Machine-learning estimates for real and hypothetical materials:

Compound & Symmetry & Case & Functional & Remark & E$_{vac}$ − E$_{VBM}$ [eV] \\
\hline
PH$_{12}$C$_{9}$IN$_{4}$O$_{4}$ & P2$_{1}$/c & (10$\bar{1}$) slab, from the bulk band edges & ML-HSE06 & - & 6.24 \\
SnThO$_{4}$ & I4$_{1}$/a & (110) slab, from the bulk band edges & ML-r2SCAN & - & 6.98 \\
CsSb5O8 & C2/m & (91-1) surface, from the bulk band edges & ML-r2SCAN & - & 5.18 \\
SbAsSe$_{3}$ & P2$_{1}$/m & (012) slab, from the bulk band edges & ML-HSE06 & - & 5.26 \\
C5H7AgO2 & P21/c & (011) surface, from the bulk band edges & ML-HSE06 & - & 5.92 \\
C8H5ClN2O6 & P-1 & (011) surface, from the bulk band edges & ML-r2SCAN & - & 6.78 \\
SrAgGe2O6 & C2/c & (31-5) surface, from the bulk band edges & ML-HSE06 & - & 7.28 \\
Ca3Nb4O12Cl2 & C2/c & (110) surface, from the bulk band edges & ML-r2SCAN & - & 7.89 \\
PuPdCl$_{6}$ & C2/m & (112) slab, from the bulk band edges & ML-HSE06 & - & 7.82 \\
BeZnSe$_{2}$ & I$\bar{4}$2d & (101) slab, from the bulk band edges & ML-r2SCAN & - & 6.19 \\
ordered Sb$_{2}$Se$_{0.75}$Te$_{2.25}$ & P$\bar{1}$ & (011) slab, from the bulk band edges & ML-r2SCAN+rVV10 & - & 4.96 \\
BiErO$_{3}$ & Ibca & (111) slab, from the bulk band edges & ML-HSE06 & 4f levels left out & 5.63 \\
Ba(OH)Cl & Pnma & (100) surface, from the bulk band edges & ML-HSE06 & - & 7.06 \\
gillespite-type CrCaSi$_{4}$O$_{10}$ & - & (001) slab, from the bulk band edges & ML-HSE06 & - & 4.78 \\
Ba2SrB6O12 & R-3c & (0001) surface, from the bulk band edges & ML-HSE06 & - & 6.43 \\
Cd$_{6}$S$_{7}$ & P2$_{1}$/m & (10$\bar{2}$) slab, from the bulk band edges & ML-r2SCAN & - & 5.83 \\
CaMgSi & Pnma & (100) surface, from the bulk band edges & ML-r2SCAN & - & 1.93 \\
SnIn$_{2}$Te & I$\bar{4}$2d & (101) slab, from the bulk band edges & ML-r2SCAN+rVV10 & - & 4.62 \\
Mo$_{7}$La$_{7}$O$_{30}$ & R$\bar{3}$ & (11$\bar{2}$0) slab, from the bulk band edges & ML-r2SCAN+U & - & 5.00 \\
TaCsAsC$_{2}$SN$_{3}$ & Pnma & (001) slab, from the bulk band edges & ML-r2SCAN+rVV10 & - & 5.04 \\
(101)-oriented orthorhombic Rb2KCo2F7 surface & Imm2, No. 44 & from the bulk band edges & ML-r2SCAN+U & - & 4.99 \\
AuKI$_{2}$Br$_{2}$ & P$\bar{1}$ & (110) slab, from the bulk band edges & ML-r2SCAN+rVV10 & - & 6.37 \\
AlPS$_{4}$ & P$\bar{4}$2c & (101) slab, from the bulk band edges & ML-HSE06 & - & 6.95 \\
ordered MgSiAs$_{1.5}$P$_{0.5}$ & C2 & (100) slab, from the bulk band edges & ML-r2SCAN & - & 5.64 \\